formula  theory  remark  result
amorphous Sb86La14 oxynitride with 35% N  ML-HSE06  a learned potential made the glass  predicted bandgap with tail states 2.72 eV
non-crystalline Al-Si-Mg-Ta-O (cation ratio Al:Si:Mg:Ta = 35:32:17:16)  ML-HSE06  a learned potential made the glass  predicted bandgap with tail states 5.21 eV
non-crystalline Si-Ta-Y-Ti-O (cation ratio Si:Ta:Y:Ti = 42:42:9:7)  ML-r²SCAN  a learned potential made the glass  predicted bandgap with tail states 3.61 eV
non-crystalline germanium-antimony-tellurium (39 at.% Ge, 11 at.% Sb and 50 at.% Te)  ML-HSE06  a learned potential made the glass  predicted bandgap energy with band tails omitted 1.20 eV
non-crystalline Si15.8La15.8Mg6.2Ti3.7O36.8N21.6  ML-r²SCAN  a learned potential made the glass  predicted bandgap with tail states 2.58 eV
amorphous As81Sr19 oxynitride with 17% N  ML-HSE06  a learned potential made the glass  predicted bandgap with tail states 3.64 eV
amorphous Si65Al21La14 oxide  ML-r²SCAN  a learned potential made the glass  predicted bandgap with tail states 4.37 eV
amorphous As68Sc14Mg11Al7 oxynitride with 23% N  ML-r²SCAN  a learned potential made the glass  predicted bandgap with tail states 2.79 eV
non-crystalline Mg27.7Si14.3Sc4.2O36.6N17.2  ML-HSE06  a learned potential made the glass  predicted bandgap with tail states 3.87 eV
amorphous Al44Si35Y21 oxide  ML-HSE06  a learned potential made the glass  predicted bandgap with tail states 5.61 eV
non-crystalline Ta-Ga-Mg-O (cation ratio Ta:Ga:Mg = 48:40:12)  ML-HSE06  a learned potential made the glass  predicted bandgap with tail states 4.77 eV
non-crystalline gallium-arsenic-antimony-selenium (6 at.% Ga, 10 at.% As, 29 at.% Sb and 55 at.% Se)  ML-r2SCAN+D3  a learned potential made the glass  predicted bandgap energy with band tails omitted 1.50 eV